{"formula": "InHgPSe", "sg": "No. 160", "xc": "ML-r2SCAN+rVV10 shifted to the HSE06 gap", "RI at 589 nm": 3.35}
{"formula": "Na3K5Cl8", "sg": "No. 166", "xc": "ML-r2SCAN+rVV10 shifted to the HSE06 gap", "RI at 589 nm": 1.58}
{"formula": "Hg6ScP3O10F4", "sg": "No. 2", "xc": "ML-r2SCAN shifted to the HSE06 gap", "RI at 589 nm": 2.11}
{"formula": "Cd3Fr4Te7", "sg": "No. 166", "xc": "an ML model of an independent-particle absorption spectrum (r2SCAN+rVV10, shifted to HSE06's gap)", "RI at 589 nm": 2.89}
{"formula": "RhRb2CsO5", "sg": "No. 71", "xc": "ML-r2SCAN shifted to the HSE06 gap", "RI at 589 nm": 2.42}
{"formula": "Sr3CeK4Te8", "sg": "No. 166", "xc": "ML-r2SCAN+rVV10 shifted to the HSE06 gap", "RI at 589 nm": 2.50}
{"formula": "Cs4K2SbP", "sg": "P-6m2", "xc": "ML-r2SCAN+rVV10 shifted to the HSE06 gap", "RI at 589 nm": 2.44}
{"formula": "RuO2Cl3", "sg": "No. 7", "xc": "ML-r2SCAN+rVV10 shifted to the HSE06 gap", "RI at 589 nm": 2.79}
{"formula": "KNdS2O8", "sg": "No. 14", "xc": "ML-r2SCAN shifted to the HSE06 gap", "RI at 589 nm": 1.65}
{"formula": "Pb12H23NO4", "sg": "Cc", "xc": "ML-r2SCAN+rVV10 shifted to the HSE06 gap", "RI at 589 nm": 2.71}
{"formula": "Bi2Na5Cs", "sg": "No. 71", "xc": "ML-r2SCAN+rVV10 shifted to the HSE06 gap", "RI at 589 nm": 3.18}
{"formula": "FeCe2NaRb3Se8", "sg": "No. 12", "xc": "ML-r2SCAN+rVV10 shifted to the HSE06 gap", "RI at 589 nm": 2.42}